1. AlInO₃/LaLuO₃ interface, pseudomorphic on BiInO₃(001): an ML model of a dielectric-dependent hybrid + SOC (remark: this method failed a lab check) electron barrier from the first layer into the second 2.57 eV
2. KTaO₃/SrZrO₃ interface, pseudomorphic on LaAl₀.₇₅Sc₀.₂₅O₃(001): an ML model of a dielectric-dependent hybrid + SOC (remark: this method failed a lab check) electron barrier from the first layer into the second 1.91 eV
3. BaSn₀.₅Ti₀.₅O₃/CaSnO₃ interface, pseudomorphic on K₀.₅Ag₀.₅TaO₃(001): an ML model of a dielectric-dependent hybrid + SOC (remark: this method failed a lab check) electron barrier from the first layer into the second -0.60 eV
4. β-Al₁.₂₅In₀.₂₅Ga₀.₅O₃/β-(Al₀.₃₇₅Ga₀.₆₂₅)₂O₃ interface, pseudomorphic on β-AlIn₀.₂₅Ga₀.₇₅O₃(2̄01): an ML model of a dielectric-dependent hybrid + SOC (remark: this method failed a lab check) electron barrier from the first layer into the second -0.20 eV
5. β-Al₁.₂₅In₀.₅Ga₀.₂₅O₃/β-(In₀.₁₂₅Ga₀.₈₇₅)₂O₃ interface, pseudomorphic on β-In₀.₂₅Ga₁.₇₅O₃(2̄01): an ML model of a dielectric-dependent hybrid + SOC (remark: this method failed a lab check) electron barrier from the first layer into the second -0.69 eV
6. KNbO₃/SrHfO₃ interface, pseudomorphic on SrHfO₃(001): an ML model of a dielectric-dependent hybrid + SOC (remark: this method failed a lab check) electron barrier from the first layer into the second 3.02 eV
7. BiScO3/CaSnO3 on KTaO3(001): an ML model of a dielectric-dependent hybrid + SOC (remark: this method failed a lab check) electron barrier from the first layer into the second -0.26 eV
8. AgTa₀.₅Nb₀.₅O₃/CaTiO₃ interface, pseudomorphic on PbHf₀.₅Ti₀.₅O₃(001): an ML model of a dielectric-dependent hybrid + SOC (remark: this method failed a lab check) electron barrier from the first layer into the second 0.35 eV
9. β-AlIn0.5Ga0.5O3/β-Al1.25In0.25Ga0.5O3 on β-Al0.75In0.25GaO3(−201): an ML model of a dielectric-dependent hybrid + SOC (remark: this method failed a lab check) electron barrier from the first layer into the second 0.45 eV
10. AgTa₀.₇₅Nb₀.₂₅O₃/PbTiO₃ interface, pseudomorphic on SrHf₀.₂₅Ti₀.₇₅O₃(001): an ML model of a dielectric-dependent hybrid + SOC (remark: this method failed a lab check) electron barrier from the first layer into the second -0.04 eV
11. β-(Al₀.₃₇₅Ga₀.₆₂₅)₂O₃/β-(Al₀.₆₂₅Ga₀.₃₇₅)₂O₃ interface, pseudomorphic on β-Ga₂O₃(001): an ML model of a dielectric-dependent hybrid + SOC (remark: this method failed a lab check) electron barrier from the first layer into the second 0.46 eV
12. PbZrO3/KTaO3 on KTaO3(001): an ML model of a dielectric-dependent hybrid + SOC (remark: this method failed a lab check) electron barrier from the first layer into the second -0.34 eV